Estimates for ideal, clean interfaces

[estimated r2SCAN+rVV10] scandium niobate (010) on an AlGaN₂(010) [wurtzite (10-10)] substrate: work of separation = 1.92 J/m^2
[estimated r2SCAN+rVV10] pentatitanium trisilicide (101̄0) on a LaMg₂(110) substrate: work of separation = 2.44 J/m^2
[estimated r2SCAN+rVV10] Pm-3m SrHg(110) on P-3m1 HfTe2(0001): work of separation = 0.95 J/m^2
[estimated r2SCAN+rVV10] iridium(110) on a rhodium(111) substrate: work of separation = 4.98 J/m^2
[estimated r2SCAN+rVV10] Be(0001) on ZrSi2(001) (C49 structure) (remark: this method has passed no lab check, and failed one on pairs that react): work of separation = 2.29 J/m^2
[estimated r2SCAN+rVV10] Be(0001) on LaOCl(001) (matlockite structure) (remark: this method failed a lab check: a work of adhesion's change between two substrates): work of separation = 0.29 J/m^2
[estimated r2SCAN+rVV10] scandium digermanide (010) on a germanium nitride (101̄0) substrate (remark: this method failed a lab check: work of separation): work of separation = 2.76 J/m^2
[estimated r2SCAN+rVV10] Ir₃Si₄(100) on a VTc(100) substrate: work of separation = 5.53 J/m^2
[estimated r2SCAN+rVV10] copper germanium telluride (101) on a cesium hexachloroplatinate (111) substrate (remark: this method failed a lab check: work of separation): work of separation = 0.39 J/m^2
[estimated r2SCAN+rVV10] platinum manganese (001) on a thorium mononitride (100) substrate: work of separation = 2.65 J/m^2
[estimated r2SCAN+rVV10] Fm-3m Al(110) on Pnma Sr3GeO(100) (remark: this method failed a lab check: work of separation): work of separation = 1.43 J/m^2
[estimated r2SCAN+rVV10] Co₂FeGa(100) on a lithium(100) substrate: work of separation = 2.45 J/m^2
[estimated r2SCAN+rVV10] HoMg(110) on a NbIr₃(110) substrate: work of separation = 4.64 J/m^2
[estimated r2SCAN+rVV10] terbium monotelluride (100) on a Cu₂ZnSiTe₄(001) substrate (remark: this method failed a lab check: work of separation): work of separation = 0.91 J/m^2
[estimated r2SCAN+rVV10] lithium antimonide (100) on a strontium oxide (100) substrate: work of separation = 0.96 J/m^2
[estimated r2SCAN+rVV10] Pm-3m LaMg(100) on Im-3m Cr(100): work of separation = 1.98 J/m^2
[estimated r2SCAN+rVV10] V₃B₂(201) on a CuAu₃(110) substrate: work of separation = 3.43 J/m^2
[estimated r2SCAN+rVV10] tin(100) on TiAl-terminated antiperovskite-type Ti₃AlN(001) (remark: this method has passed no lab check, and failed one on pairs that react): work of separation = 2.18 J/m^2
[estimated r2SCAN+rVV10] Pm-3m BaSnO3(100) on P63/mmc Sc2O2S(0001): work of separation = 1.6 J/m^2
[estimated r2SCAN+rVV10] P6/mmm TaB2(10-12) on P63/mmc Mo2GaC(0001): work of separation = 4.46 J/m^2
[estimated r2SCAN+rVV10] Fd-3m Pd13Te3(111) on Pn-3m SiC2N4(111) (remark: this method failed a lab check: work of separation): work of separation = 1.31 J/m^2
[estimated r2SCAN+rVV10] SrHg(111) on a gallium phosphide (110) substrate (remark: this method failed a lab check: work of separation): work of separation = 1.16 J/m^2
[estimated r2SCAN+rVV10] Ta₃Al₂C(100) on a cesium peroxide (011) substrate (remark: this method failed a lab check: work of separation): work of separation = 0.96 J/m^2
[estimated r2SCAN+rVV10] Ti₃Ge(110) on an InSbS₃(001) substrate (remark: this method failed a lab check: work of separation): work of separation = 2.62 J/m^2
[estimated r2SCAN+rVV10] TaIr₃(111) on a titanium disilicide (001) (Fddd) substrate: work of separation = 5.13 J/m^2
[estimated r2SCAN+rVV10] P63/mmc Os(0001) on Pnma YCuS2(100) (remark: this method failed a lab check: work of separation): work of separation = 1.97 J/m^2
[estimated r2SCAN+rVV10] titanium monoxide (201̄) on a cesium bromide (110) substrate (remark: this method failed a lab check: work of separation): work of separation = 0.71 J/m^2
[estimated r2SCAN+rVV10] hafnium monosilicide (001) on a trimolybdenum silicide (110) substrate: work of separation = 4.08 J/m^2
[estimated r2SCAN+rVV10] AlGaN₂(010) [wurtzite (10-10)] on a calcium metaantimonate (112̄0) substrate: work of separation = 2.58 J/m^2
[estimated r2SCAN+rVV10] tantalum disilicide (0001) on a Zr₅Al₃C(0001) substrate: work of separation = 3.77 J/m^2
[estimated r2SCAN+rVV10] YZn(111) on a palladium diarsenide (111) substrate: work of separation = 3.74 J/m^2
[estimated r2SCAN+rVV10] P42/mnm RuO2(100) on P21/c As2Se3(010) (remark: this method failed a lab check: work of separation): work of separation = 0.45 J/m^2